Rough figures, taken from calculations and perturbed at random

approximate HSE06 predicts that the first-neighbour pair formed by the Li interstitial and Ga at a site normally held by As in zinc-blende GaAs has a neutral binding energy of 1.23 eV. approximate r2SCAN predicts that vacancy-assisted Zr on Ni sites (with V_Ni) in Ni (Fm-3m) (fcc) has a kinetic barrier to long-range diffusion (in all three dimensions) of 1.39 eV. approximate HSE06 gives Li at a site normally held by Ga and interstitial F side by side in wurtzite GaN (remark: Li_Ga–F_i can rearrange into a lower defect) a transition level for -2/-3 relative to the VBM of 2.69 eV. approximate HSE06 gives a single N atom replacing C next to substitutional S on the C site in C (Fd-3m) a binding energy (attraction positive) for N_C(0) + S_C(+1) → N_C–S_C(+1) of 3.13 eV. approximate HSE06 predicts that the first-neighbour pair formed by one Al atom in place of a host Si atom and the La_Hf substitutional defect in HfSiO4 (I41/amd) (remark: Al_Si–La_Hf can rearrange into a lower defect) has a transition level for +1/0 relative to the VBM of 0.08 eV. approximate HSE06 predicts that Y substituting for Hf beside a La atom occupying a Zr site in Hf0.5Zr0.5O2 in hafnia's polar orthorhombic form, with Hf and Zr in alternate (001) planes (remark: the host may rearrange around La_Zr–Y_Hf(+2); the host may rearrange around La_Zr–Y_Hf(+1)) has a CBM-referenced depth of ε(+2/+1) of 4.87 eV. approximate r2SCAN gives Si interstitial [+2] in CdTe (F-43m) (zinc-blende) a migration barrier (in all three dimensions) of 0.81 eV. approximate HSE06 predicts that Zn in place of one Al atom beside Ti replacing an Al atom in wurtzite AlN has a charge transition level (0/-1) below the conduction band minimum of 1.25 eV. approximate HSE06 predicts that a complex of a single Ga atom replacing Si and the Sn_Si substitutional defect at nearest-neighbour separation in alpha-quartz SiO2 has a neutral-state association energy of 0.17 eV. approximate HSE06 predicts that the nearest-neighbour configuration of N substituting for O and a single La vacancy in rhombohedral LaAlO3 has an energy gain upon N_O(+3) + v_La(0) → N_O–v_La(+3) of 4.31 eV. approximate HSE06 gives silicon substituting for indium beside substitutional nitrogen on the oxygen sublattice in bixbyite In2O3 a binding energy in the neutral charge state of 0.89 eV. approximate HSE06 gives the Sr_Hf-Ta_Hf pair in o-HfO2 (Pca21) (remark: the host may rearrange around Sr_Hf–Ta_Hf(+1)) a binding energy (positive if they attract) (Sr_Hf(0) + Ta_Hf(+1) → Sr_Hf–Ta_Hf(+1)) of 0.32 eV. approximate HSE06 predicts that a nearest-neighbor pair of the Al vacancy and C at an Al site in sapphire (Al2O3) (remark: C_Al–v_Al(-4) may not be converged; v_Al can rearrange into a lower defect) has a complex binding energy for total charge -4 of -0.34 eV. approximate HSE06 gives one Si atom in place of a host B atom with As substituting for B as its nearest neighbour in zinc-blende BAs a (+1/0) level measured from the valence band maximum of 0.78 eV. approximate HSE06 gives the N_O substitutional defect with Al on the Ge sublattice as its nearest neighbour in tetragonal GeO2 (remark: Al_Ge–N_O(+4) may not be converged; the host may rearrange around N_O(+4)) a binding energy (attraction positive) for Al_Ge(0) + N_O(+4) → Al_Ge–N_O(+4) of 3.07 eV. approximate HSE06 predicts that a calcium atom occupying a zirconium site beside a Ca_Zr substitution in monoclinic ZrO2 has a binding energy (positive if they attract) (Ca_Zr(-2) + Ca_Zr(-2) → Ca_Zr–Ca_Zr(-4)) of -0.22 eV. approximate HSE06 predicts that Ca substituting for Ga next to a Zr_Ga substitution in β-Ga2O3 has a binding energy (positive if they attract) (Fermi level at the host's own trapped hole's level) of 0.16 eV. approximate r2SCAN gives Re_Al + V_Al complex in fcc Al (remark: The lowest form has the vacancy as far from the guest as the definition allows, so they may repel, and be kept together only by the definition) a diffusion barrier (in all three dimensions) of 2.49 eV. approximate HSE06 gives a Hf_La substitution paired with a vacant La site in hexagonal La2O3 a +1/0 transition level relative to the CBM (downward) of 4.48 eV. approximate HSE06 predicts that a single Ge atom replacing Si in the first coordination shell of a vacancy left by a missing C atom in 4H-SiC has a E(-1/-2) − E_VBM of 2.06 eV. approximate HSE06 gives the O vacancy paired with interstitial H in tetragonal SrTiO3 (remark: sensitive to the host's soft mode; the perfect host can distort, which the reference lacks; the atom fills the vacancy) a binding energy (positive if they attract) (between neutral defects) of 2.44 eV. approximate HSE06 gives a complex of S on the P site and interstitial H in zinc-blende InP a (+2/0) level measured from the valence band maximum of 0.62 eV. approximate HSE06 gives Ti on interstitial sites in charge state +1 in Si (diamond-cubic, unpaired electrons: 3) a long-range migration barrier (in all three dimensions) of 2.34 eV. approximate r2SCAN predicts that Si(Ti) diffusing via V(Ti), q = -4 in rutile TiO2 has a migration barrier (in all three dimensions) of 2 eV. approximate HSE06 gives one N atom in place of a host O atom paired with the S-on-O substitution at nearest-neighbour distance in wurtzite ZnO (remark: N_O–S_O can rearrange into a lower defect) a fixed-charge binding energy for N_O(+2) + S_O(0) → N_O–S_O(+2) of 0.69 eV. approximate HSE06 gives the O-on-N substitution paired with an empty B lattice site at nearest-neighbour distance in h-BN (remark: v_B can rearrange into a lower defect) a Fermi-level-dependent binding energy at mid-gap of 4.08 eV. approximate r2SCAN predicts that the Au_Ti-V_Ti pair in TiC (Fm-3m) (rock-salt) (remark: The search reached its limit of time before it had tried every likely hop, so a lower path is likelier than usual; The C atoms round a vacancy of Ti can bond to each other in many ways, of which a search meets only some) has a migration energy (in all three dimensions) of 6.5 eV. approximate r2SCAN gives Mg_Y bound to a nearest-neighbour Y vacancy with charge -4 in bixbyite Y2O3 (remark: The guest and the vacancy have formal charges of one sign, so they may repel, and be kept together only by the definition) a hopping barrier for long-range diffusion (in all three dimensions) of 2.92 eV. approximate r2SCAN predicts that Ni_Pt–V_Pt pair in Pt (fcc) has a migration barrier (in all three dimensions) of 1.03 eV. approximate HSE06 predicts that a vacancy on the O sublattice as a nearest neighbour of the Sb-on-Sn substitution in rutile SnO2 (P42/mnm) has a binding energy of the pair in charge state +3 of -0.88 eV.